All results below come from a machine-learned surrogate that estimates what the named method would give; none is a calculation or measurement. Some random noise has been added.

If you need the defect-pair binding energy for a complex of the P_N substitutional defect and C on the N sublattice at nearest-neighbour separation in orthorhombic Si2N2O (remark: all defects neutral), surrogate HSE06 gives 1.00 eV.
[surrogate HSE06] The binding energy (separated minus paired, all defects neutral) for vanadium on the Zn sublattice and the Zn vacancy side by side in ZnO (P63mc) is 4.3 eV.
For the defect-pair binding energy for a single Cl interstitial paired with interstitial C at nearest-neighbour distance in bulk 2H-MoS2 (remark: all defects neutral), the surrogate HSE06 value is about 1.3 eV.
For a system consisting of a defect pair in tetragonal SrTiO3 with one P atom in place of a host Sr atom next to substitutional Si on the O site, the surrogate HSE06 pair dissociation energy (energy needed to split the neutral pair into isolated neutral defects) is 3.6 eV.
The surrogate HSE06 number for the pair binding energy (neutral charge states, negative if unbound) of the nearest-neighbour configuration of one Nb atom in place of a host Zn atom and a single Ti interstitial in ZnSe (F-43m) is about 1.9 eV.
